Values estimated by a neural network for real and hypothetical materials (not first-principles results):

yttrium rhodium silicide (YRh<sub>2</sub>Si<sub>2</sub>) [P4/nmm, tetragonal]; ML-r2SCAN; plasma frequency 4.16 eV
Ba2RuSi2 [C2/m]; ML-r2SCAN; plasma frequency 2.10 eV
NiTi2Mo14S31 [P1]; ML-r2SCAN; plasma frequency 0.51 eV
ZrTl intermetallic [Pm-3m, cubic]; ML-r2SCAN; plasma frequency 5.01 eV